# Estimates from a network trained on simulations for real and hypothetical materials (not first-principles results)

With ML-r²SCAN with HSE06 band edges, we obtain for a film of CaAu5 on diamond (100) (remark: this method failed a lab check) an electron Schottky barrier of 4.31 eV.

Calculations on F-43m AlP(110) on P2/c ScTaO4(010) with ML-r²SCAN+rVV10 with HSE06 band edges yield a band offset VBM(AlP) − VBM(ScTaO4) of 3.28 eV.